Estimated by a model fitted to DFT

{"formula": "monoclinic HfO2", "sg": "P21/c", "case": "interstitial Be next to interstitial Na", "xc": "ML-predicted DFT-HSE06", "complex binding energy ((Be(i)–Na(i))[1+] formed from Be(i)[0] + Na(i)[1+], positive means attraction) [eV]": 0.24}